Estimates, from a fitted model

Columns: ML-estimated bulk modulus [GPa]; ML-estimated Young's modulus [GPa]
BSbO4 = 80 153
Fe2(CrS4)3 = 58 93
Ba0.88La0.12FeO2.833 = 130 164
Al2TiGeO6 = 130 196
WSi4 = 180 344
BaTaTe3 = 37 32.0
AsRhO4 = 130 164
Ca2InGe2Ir = 74 106
YbScO3 = 180 225
NiMg2HC3 = 90 128
CsP(SiS3)2 = 17 25.8
CrCu0.7Ag0.3P = 110 150
K11Fe3La12O28 = 80 92
CaZnO2 = 110 152
Hf0.4Al0.6O2 = 220 298
SeRu4P12 = 160 255
AlNdS3 = 90 101
SmCuO3 = 160 183
Li2CrS2O9 = 43 67
Li3NbTe4 = 9 11.7
Mn2CoPO6 = 110 114
MgHg2Se3 (space group Cc, No. 9) = 49 40.3
MnMo2 = 230 244
Li3WNO3 = 50 74